Estimated by a model fitted to DFT

With ML-predicted hybrid DFT (HSE06), we obtain for Sr on Al's site next to Zr on Al's site in alpha-Al2O3 (space group R-3c) a pair binding energy (Sr_Al^+ + Zr_Al^+ → (Sr_Al-Zr_Al)^2+, positive means attraction) of 0.15 eV.

Calculations on Ga on As's site next to interstitial Na in zinc-blende GaAs (space group F-43m) with ML-predicted hybrid DFT (HSE06) yield a pair binding energy (neutral pair from neutral constituents, positive means attraction) of 1.45 eV.

With ML-estimated hybrid DFT (HSE06), we obtain for the N–B complex (N_S–B_Mo) in molybdenite (MoS2) (space group #194) a pair binding energy (B_Mo^0 + N_S^0 → (B_Mo-N_S)^0, positive means attraction) of 0.38 eV.

Calculations on the Li–Sc complex (Li_i–Sc_Ga) in GaInO4Zn (space group #10) (ordered alloy) with ML-hybrid DFT (HSE06) yield a pair binding energy (EF at the CBM, positive means attraction) of 0.06 eV.

With surrogate hybrid DFT (HSE06), we obtain for Zn on Y's site next to interstitial O in cubic Y2O3 (space group Ia-3) (remark: shallow levels aren't counted) a charge-state transition level (0/+) referenced to the VBM of 1.18 eV.

With surrogate hybrid DFT (HSE06), we obtain for As on Ga's site next to I on N's site in wurtzite GaN (space group P63mc) a pair binding energy (neutral pair from neutral constituents, positive means attraction) of 1.02 eV.

Calculations on the N–O complex (N_i–O_Si) in 4H-CSi with estimated hybrid DFT (HSE06) yield a pair binding energy (O_Si^+ + N_i^0 → (O_Si-N_i)^+, positive means attraction) of 2.85 eV.

With ML-estimated hybrid DFT (HSE06), we obtain for the Sc–Nb complex (Sc_Si–Nb_Si) in alpha-quartz O2Si (space group #154) (remark: shallow levels aren't counted) a charge-state transition level (0/+) under the CBM of 6.99 eV.

Calculations on Fe on Ce's site next to W on Ce's site in ceria (CeO2) (space group Fm-3m) with estimated hybrid DFT (HSE06) yield a pair binding energy (Fe_Ce^2- + W_Ce^+ → (Fe_Ce-W_Ce)^-, positive means attraction) of 0.77 eV.

With ML-predicted hybrid DFT (HSE06), we obtain for the Ni–S complex (Ni_i–S_Si) in Si (remark: shallow levels aren't counted) a charge-state transition level (+/2+) referenced to the VBM of 0.39 eV.

With ML-hybrid DFT (HSE06), we obtain for the Li–Al complex (Li_i–Al_C) in C (space group #227) a pair binding energy (neutral pair from neutral constituents, positive means attraction) of 5.63 eV.

With ML-predicted hybrid DFT (HSE06), we obtain for the Ta–Ga complex (Ta_Ga–Ga_Sb) in GaSb (remark: shallow levels aren't counted) a charge-state transition level (−/0) referenced to the VBM of 0.18 eV.